Machine-learning estimates, not calculations

[estimated r2SCAN+rVV10] orthorhombic Pd3Te2(010) on top of CsCl-type TiRe(100): work of separation = 3.47 J/m²
[estimated r2SCAN+rVV10] F-43m CdS(100) on Fd-3m Ge(100): work of separation = 1.44 J/m²